ML-r²SCAN+rVV10 predicts that amorphous Ga50Sb16Se34 (remark: a learned potential made the glass) has a Young's modulus of 52.3 GPa.
ML-r²SCAN+rVV10 predicts that non-crystalline zinc tungsten titanium gallium oxide (Zn₀.₄₃W₀.₃₄Ti₀.₂Ga₀.₀₃O₁.₈₉₅) (remark: a learned potential made the glass) has a Young's modulus of 63 GPa.
ML-r²SCAN+rVV10 predicts that non-crystalline silicon lanthanum aluminum oxide (Si₀.₄₅La₀.₃₃Al₀.₂₂O₁.₇₂₅) (remark: a learned potential made the glass) has a Young's modulus of 80 GPa.
ML-r2SCAN meta-GGA gives a-Fe-B-Co (11 at.% B and 9 at.% Co, balance Fe) (remark: a learned potential made the glass; the modulus is about 15% above a fully relaxed glass's) a Young's modulus of 158 GPa.
ML-r²SCAN+rVV10 gives non-crystalline tantalum zirconium magnesium oxide (Ta₀.₅Zr₀.₄₂Mg₀.₀₈O₂.₁₇) (remark: a learned potential made the glass) a Young's modulus of 112 GPa.
ML-r²SCAN+rVV10 gives amorphous Sn70Ga19Lu11 oxide (remark: a learned potential made the glass) a Young's modulus of 128 GPa.
ML-r²SCAN+rVV10 predicts that amorphous P16Te57Se27 (remark: a learned potential made the glass) has a Young's modulus of 17.8 GPa.
ML-r²SCAN+rVV10 predicts that non-crystalline Ti-Al-N-O (26 at.% Al, 10 at.% N and 5 at.% O, balance Ti, 2.817 g/cm3) (remark: a learned potential made the glass) has a Young's modulus of 175 GPa.
ML-r²SCAN+rVV10 gives non-crystalline zinc lanthanum oxide (Zn₀.₇₅La₀.₂₅O₁.₁₂₅) (remark: a learned potential made the glass) a Young's modulus of 80 GPa.
ML-r2SCAN meta-GGA gives a-Co-B-Hf (17 at.% B and 15 at.% Hf, balance Co) (remark: a learned potential made the glass; the modulus is about 15% above a fully relaxed glass's) a Young's modulus of 164 GPa.
ML-r2SCAN meta-GGA gives a-Ni-W-B (38 at.% W and 16 at.% B, balance Ni) (remark: a learned potential made the glass; the modulus is about 15% above a fully relaxed glass's) a Young's modulus of 194 GPa.
ML-r2SCAN meta-GGA predicts that a-Fe-B-Co (14 at.% B and 12 at.% Co, balance Fe) (remark: a learned potential made the glass; the modulus is about 15% above a fully relaxed glass's) has a Young's modulus of 163 GPa.